# Output of a DFT surrogate for known or invented materials (not first-principles results)

[ML-PBEsol + spin-orbit coupling] Ti7Nb3Cu4Ge3 [Cm]: resistivity at 300 K = 138 μΩ cm
[ML-r2SCAN] La6Mg23N [Fm-3m]: resistivity at 300 K = 137 μΩ cm
[ML-r2SCAN] Sr2PtGa3 [Pmm2]: resistivity at 300 K = 33.9 μΩ cm
[ML-r2SCAN] antiperovskite Ni3ZnN: resistivity at 300 K = 58 μΩ cm